Q: What does ML-r2SCAN+rVV10 give for I4/mmm Y2BiO2(001) on R-3m Tl2O(0001) (remark: this method failed a lab check)?
A: The work of interfacial separation is 1.27 J m-2.

Q: What does ML-r2SCAN+rVV10 give for P21212 As2SO6(001)/Fm-3m TiC(100) (remark: this method failed a lab check)?
A: The work of interfacial separation is 0.45 J m-2.

Task: estimate the ML-r2SCAN result for the O impurity in Ni at T = 900 K.
Answer: segregation free energy at grain boundaries (ΔF_seg) -1.26 eV

Q: What does ML-r2SCAN give for barium strontium niobium oxide (Ba3SrNb2O9) (P63/mmc) (remark: without LO-TO splitting)?
A: The ω_max(Γ) is 825 cm^-1.

Task: estimate the ML-r2SCAN with hybrid band edges result for a-Ti0.8N0.2O1.9/GaN (remark: a learned potential made the glass; this method failed a lab check).
Answer: ΔEc (insulator relative to the semiconductor) 0.62 eV

Q: What does ML-r2SCAN give for a film of TiIr3 on β-Ga2O3(001)?
A: The interface energy is 1.32 J m-2.

Task: estimate the ML-r2SCAN+U and HSE06 result for sodium chromium fluoride (Na5Cr3F14) (P21/c).
Answer: electronic contribution to the dielectric constant 2.09

Q: What does ML-r2SCAN give for the (211) facet of Ti-Pt-Cd compound TiPt2Cd (Fm-3m)?
A: The workfunction is 4.27 eV.

Task: estimate the ML-r2SCAN+rVV10 result for (Al2O3)0.6(PbO)0.4 glass (remark: a learned potential made the glass).
Answer: Young modulus 85 GPa

Q: What does an ML model of the study of adsorption in HSE06 (starting from r2SCAN+rVV10's structures) give for the (100) surface of Sr3AlP3 (Pnma)?
A: The ΔE_O* (HSE06) is 0.12 eV.

Task: estimate the ML-r2SCAN result for the Y-Ir compound Y5Ir3 (P4/mmm).
Answer: enthalpy of formation -0.74 eV atom⁻¹

Q: What does ML-HSE06 with spin–orbit coupling give for In0.6875Al0.3125As0.8125P0.1875/MgS0.4375Se0.5625 on InP(001) (remark: this method failed a lab check)?
A: The conduction band discontinuity ΔEc (positive if higher in the second layer) is 0.71 eV.

Task: estimate the ML-r2SCAN+rVV10 result for Ge2H4O2 (Fm-3).
Answer: average electron effective mass 0.66 m0

Q: What does ML-r2SCAN+rVV10 give for Fm-3m Co2MnGe(100)/Fm-3m ZrN(100) (remark: this method failed a lab check)?
A: The work of interfacial separation is 3.91 J m-2.

Q: What does ML-r2SCAN+rVV10 give for bismuth copper indium oxide (BiCu2InO6) (R3)?
A: The bulk modulus is 165 GPa.

Q: What does ML-r2SCAN+U give for rubidium lithium plutonium oxide (RbLiPuO3) (P21/m)?
A: The enthalpy of formation is -2.62 eV atom⁻¹.

Task: estimate the ML-r2SCAN result for the crystalline CdVC2–a-HfSiO4 interface (remark: a learned potential made the glass).
Answer: unrelaxed work of adhesion 1.08 J m-2

Task: estimate the ML-r2SCAN+rVV10 result for Ca2GaGeP (P21/m).
Answer: enthalpy of formation -0.85 eV atom⁻¹

Task: estimate the ML-r2SCAN result for a neutral Zr vacancy in Zr2Rh (I4/mmm) (Zr-rich).
Answer: E_f 2.77 eV

Q: What does ML-r2SCAN give for the (105) surface of In8GaSn2 (Immm)?
A: The workfunction is 3.99 eV.

Task: estimate the ML-r2SCAN result for the (010) facet of sodium aluminum niobium oxide (Na7AlNb2O10) (P-1).
Answer: surface energy 0.75 J m-2

Task: estimate the ML-r2SCAN+rVV10 result for (SnO2)0.648(Al2O3)0.117(ZrO2)0.235 glass (remark: a learned potential made the glass).
Answer: mass density 5.80 g/cm3

Q: What does an ML model of the study of a defect (r2SCAN, against HSE06's band edges) give for H at an interstitial site in mercury zinc beryllium telluride (HgZn2Be3Te6) (Pmc21) (remark: further charges may be stable)?
A: The defect formation energy E_f (EF at midgap, most favorable chemical potentials) is 1.54 eV.

Q: What does ML-r2SCAN give for the (111) facet of lead silicide (PbSi3) (P-4m2)?
A: The surface energy is 0.79 J m-2.